Estimates, from a fitted model

# ML-estimated band gap [eV]; ML-estimated isotropic shear modulus [GPa]; ML-estimated atomic volume [Å^3]
Ni2Te1.5Se1.5O8, 3.76 35.3 13.45
Ba₀.₈Sc₀.₂Se₂, 1.60 18.2 29.8
Cu₀.₁K₀.₉Zn₂BCl₂O₃, 5.76 13.5 20.4
NaIn₀.₉₂Fe₀.₀₈O₂, 3.08 57 12.15
Sm₂Hf₂O₇, 4.97 94 13.51
Rb₂Si₂Hg₃Te₈, 1.49 9.1 35.1
Rb2P, 0.79 8.2 35.4
K₂ZnTiTe₄, 1.11 9.9 32.1
KPSe₂O₇, 4.96 19.9 14.63
Li₃CaMnP₃, 0.92 36.7 17.03
N₁.₇O₀.₃, 3.83 4.12 13.64
Cu₃O₄V₀.₅Te₀.₅, 1.41 26.2 12.28
Fe₂Dy₀.₂₅B₁.₇₅O₅, 3.11 49.1 10.05
Ho(InS₂)₃, 1.19 28.3 22.0
LiHg0.2Zn0.8PS4, 3.06 17.4 21.1
Pb₃InSe₄Cl, 1.11 18.8 27.5
YBa₀.₁₆Pr₁.₈₄BrO₄, 4.65 43.3 17.79
CrNa(GeS₃)₂, 1.71 18.8 21.5
Sr3AsBr3, 2.75 20.2 34.0
SbSe₀.₇₅Te₀.₂₅Br, 1.68 10.8 29.3
Sr₃Nd₆Ta₂Zn₉O₂₆, 4.01 63 13.02
Ba1.664Ca0.06H2.447Cl, 3.33 19.4 21.0
BaZr(PS4)2, 2.56 14.7 24.8
Er(InTe₂)₃, 0.78 14.4 33.5